A fitted model's guesses for known or invented materials

ML-r²SCAN with HSE06 band edges run on Ga2GeSe [I-42d], Mg_Ga, Δμ at the growth limit of lowest defect ΔH_f (remark: further charges may be stable) finished: formation energy with the Fermi level at midgap = 1.59 eV
ML-r²SCAN with HSE06 band edges run on HgMg2O8Sc2Sn2 [P-42m], V_Sc, Δμ at the growth limit of lowest defect ΔH_f (remark: further charges may be stable) finished: formation energy with the Fermi level at midgap = 2.15 eV
ML-r²SCAN with HSE06 band edges run on cadmium beryllium sulfide (Cd3BeS4) [P-43m], Sb_S, Δμ at the growth limit of lowest defect ΔH_f (remark: further charges may be stable) finished: formation energy with the Fermi level at midgap = 1.64 eV
an ML model of the study of a defect (r²SCAN, against HSE06's band edges, with one trapped carrier's self-interaction removed) run on calcium aluminum oxide (CaAl2O4) [P21/c], Co_Al (remark: further charges may be stable) finished: ΔH_f of the defect at E_F = E_VBM + E_g/2 in its most favorable growth limit = 0.88 eV
an ML model of the study of a defect (r²SCAN, against HSE06's band edges) run on Ca3SiO5 [P63mc], interstitial Cl (remark: further charges may be stable) finished: ΔH_f of the defect at E_F = E_VBM + E_g/2 in its most favorable growth limit = 1.73 eV
an ML model of the study of a defect (r²SCAN+rVV10, against HSE06's band edges) run on As4GeSe7 [P-3m1], F_Se (remark: further charges may be stable) finished: ΔH_f of the defect at E_F = E_VBM + E_g/2 in its most favorable growth limit = 0.68 eV
an ML model of the study of a defect (r²SCAN, against HSE06's band edges, with one trapped carrier's self-interaction removed) run on Cd4Ga7RhO16 [Pm], Ag on Ga's site (remark: further charges may be stable) finished: ΔH_f of the defect at E_F = E_VBM + E_g/2 in its most favorable growth limit = 2.09 eV
ML-r²SCAN with HSE06 band edges run on PRhTe [P21/c], Bi_P, Δμ at the growth limit of lowest defect ΔH_f (remark: further charges may be stable) finished: formation energy with the Fermi level at midgap = 0.89 eV
ML-r²SCAN with HSE06 band edges run on indium nitride (InN) [P63mc], H_i, Δμ at the growth limit of lowest defect ΔH_f (remark: further charges may be stable) finished: formation energy with the Fermi level at midgap = 0.19 eV
ML-r²SCAN with HSE06 band edges run on lithium magnesium germanide (Li2MgGe) [P-43m], Mg_i, Δμ at the growth limit of lowest defect ΔH_f (remark: further charges may be stable) finished: formation energy with the Fermi level at midgap = 2.84 eV
ML-r²SCAN with HSE06 band edges run on LiBi2InS5 [Cmc21], Li on Bi's site, in the growth that favours it most (remark: further charges may be stable) finished: formation energy with the Fermi level at midgap = 0.64 eV
ML-r²SCAN+rVV10 with HSE06 band edges run on silver mercury gallium telluride (AgHgGaTe3) [Cm], V_Ga, Δμ at the growth limit of lowest defect ΔH_f (remark: further charges may be stable) finished: formation energy with the Fermi level at midgap = 1.03 eV
ML-r²SCAN with HSE06 band edges run on GeO5Sr3 [P4/ncc], W_Ge, Δμ at the growth limit of lowest defect ΔH_f (remark: further charges may be stable) finished: formation energy with the Fermi level at midgap = 0.67 eV
ML-r²SCAN with HSE06 band edges run on bismuth copper platinum sulfide (BiCuPtS3) [P212121], Sn_Bi, Δμ at the growth limit of lowest defect ΔH_f (remark: further charges may be stable) finished: formation energy with the Fermi level at midgap = 0.38 eV
ML-r²SCAN with HSE06 band edges run on AsNa3S4 [Pmn21], V_Na, Δμ at the growth limit of lowest defect ΔH_f (remark: further charges may be stable) finished: formation energy with the Fermi level at midgap = 0.60 eV
an ML model of the study of a defect (r²SCAN, against HSE06's band edges, with one trapped carrier's self-interaction removed) run on NNiS4Zr [P21], H_i (remark: further charges may be stable) finished: ΔH_f of the defect at E_F = E_VBM + E_g/2 in its most favorable growth limit = 0.71 eV
an ML model of the study of a defect (r²SCAN, against HSE06's band edges) run on zinc oxide (ZnO) [F-43m], H_i (remark: further charges may be stable) finished: ΔH_f of the defect at E_F = E_VBM + E_g/2 in its most favorable growth limit = 0.53 eV
an ML model of the study of a defect (r²SCAN+rVV10, against HSE06's band edges) run on CuGaGe2P4 [I-4], Al_i (remark: further charges may be stable) finished: ΔH_f of the defect at E_F = E_VBM + E_g/2 in its most favorable growth limit = 3.96 eV
ML-r²SCAN with HSE06 band edges run on Mn2Na2OSe2 [I4/mmm], Co_Mn, Δμ at the growth limit of lowest defect ΔH_f (remark: further charges may be stable) finished: formation energy with the Fermi level at midgap = 0.57 eV
ML-r²SCAN with HSE06 band edges run on NbO(AsO4) [P4/n], F on O's site, in the growth that favours it most (remark: further charges may be stable) finished: formation energy with the Fermi level at midgap = -0.28 eV
ML-r²SCAN+rVV10 with HSE06 band edges run on GeNaSe5Sr5 [I213], Na_Se, Δμ at the growth limit of lowest defect ΔH_f (remark: further charges may be stable) finished: formation energy with the Fermi level at midgap = 2.19 eV
an ML model of the study of a defect (r²SCAN, against HSE06's band edges) run on CdZnGe2P4 [I-4], interstitial H (remark: further charges may be stable) finished: ΔH_f of the defect at E_F = E_VBM + E_g/2 in its most favorable growth limit = 1.61 eV
ML-r²SCAN with HSE06 band edges run on KNaTiF6 [C2/c], interstitial K, in the growth that favours it most (remark: further charges may be stable) finished: formation energy with the Fermi level at midgap = -1.43 eV
ML-r²SCAN with HSE06 band edges run on sodium dysprosium gold sulfide (NaDyAu2S3) [R-3m], V_S, Δμ at the growth limit of lowest defect ΔH_f (remark: further charges may be stable) finished: formation energy with the Fermi level at midgap = 2.10 eV